Estimated by a model fitted to DFT

crystal & theory & remark & work per unit area to separate the interface into two free surfaces [J/m^2] \\
\hline
tetragonal SrZnF$_4$(001) covered by cubic Cu(100) & surrogate r2SCAN+rVV10 & this method failed a lab check: work of separation & 0.55 \\
rhombohedral ScBO$_3$(10$\bar{1}$1) covered by tetragonal CoPt(101) & surrogate r2SCAN+rVV10 & this method failed a lab check: work of separation & 0.61 \\